Predictions of a model fitted to DFT for real and hypothetical materials (not simulated directly):

## Ga4Nb2O11 (space group P-1), (103) surface, from the bulk band edges
ML-DFT (r2SCAN) results
IP: 7.76 eV

## B1 Na2 O5 Pa1(001) surface (space group #63), from the bulk band edges
ML-hybrid DFT (HSE06) results
IP: 5.53 eV

## Ca2Si (dicalcium silicide) (space group #225), (210) surface plane, from the bulk band edges
ML-DFT (r2SCAN) results
IP: 3.27 eV

## Ba1 Mg2 P2(101) surface (space group #11), from the bulk band edges
ML-r2SCAN+rVV10 results
IP: 3.60 eV